Estimated by a model fitted to DFT

According to ML-HSE06, W_i migration in 3C-silicon carbide (+3 charge state) has a migration barrier of 2.4 eV.